- AuAlWO6 in P2/c: ML-DFT (r2SCAN) hole mass 2.3 m_0
- LaAg(WSe4)2 in P-1, #2: ML-DFT (r2SCAN) hole mass 1.2 m_0
- MgTa2S4 in Pnnm, #58: ML-r2SCAN+rVV10 hole mass 0.5 m_0
- Ag2HgGeS3Se in Cm, #8: ML-r2SCAN+rVV10 hole mass 0.9 m_0
- BaLaAgTeSe2 in Cmcm, #63: ML-r2SCAN+rVV10 hole mass 0.7 m_0
- C12H10BrNO in P-1, #2: ML-r2SCAN+rVV10 hole mass 8 m_0
- K3Zr2Cr9Ni4O34 in P-1, #2: ML-r2SCAN+U hole mass 13 m_0
- Rb3In3RhO8 in R3m, #160: ML-DFT (r2SCAN) hole mass 4 m_0
- Zn16Si16N31H in P1, #1: ML-DFT (r2SCAN) hole mass 2.2 m_0
- CH3ClN4O4 in P21/c, #14: ML-r2SCAN+rVV10 hole mass 14 m_0
- CsBaScO4 in I4mm: ML-DFT (r2SCAN) hole mass 2.9 m_0
- MgSc6TeS9 in R3c, #161: ML-DFT (r2SCAN) hole mass 0.9 m_0